Estimates from a network trained on simulations (not first-principles results).

Crystal; System; Functional; E_vac − E_VBM [eV]
ST12 Ge(001) slab; from the bulk band edges; ML-hybrid DFT (HSE06); 5.02